Estimates, from a fitted model

For each compound: ML-estimated coefficient of thermal conductivity [W/mK]; ML-estimated melting point [K]; ML-estimated Debye θ [K]
Ga3Ge2Te6 is 1.29 861 188
K2NaScCl6 is 1.32 934 252
RbSeF5 is 0.71 473 180
Si3CoP4 is 11.0 1419 586
Se2O5F2 is 2.09 306 211
Yb2Os2O7 is 4.17 1951 398
Sr4PrB3O10 is 1.41 1801 401
Si2BiN3O13 is 1.75 686 308
Nb4GeS4 is 3.41 1788 354
RhSiTe3 is 2.23 1109 204
CsTlSe2 is 0.482 850 122
K2Cd5As4 (space group Cmcm) is 1.56 1056 195
Li7Cr3O8 (space group P-1) is 3.40 1727 675
La10Se14Te is 0.96 1891 229
Tl3SbSe3 is 0.318 624 107
Pr2Ge2As4O13 is 2.26 1222 383